ML-r²SCAN predicts that Cr₂P₂SeO₇F₂ [R3] has a hole mass of 13 m0. ML-r²SCAN predicts that Hf₂FePtSi₂ [I4̄2d] has a hole mass of 3.1 m0. ML-r²SCAN predicts that GdCu₃(OH)₆I₃ [P3̄m1] has a hole mass of 1.8 m0. ML-r2SCAN+rVV10 predicts that KZnAsSe3 [P21/m] has a hole mass of 1.0 m0. ML-r2SCAN+U predicts that Zn₃Ti₄(PO₄)₆ [P1̄] has a hole mass of 25 m0. ML-r²SCAN gives Ra3Li18Ti12O35 [Pmmn] a hole mass of 10 m0. ML-r²SCAN gives PbTa₂Si₂O₁₁ [R3̄m] a hole mass of 2.6 m0. ML-r²SCAN predicts that Sc₂ZrO₅ [P2/m] has a hole mass of 2.3 m0.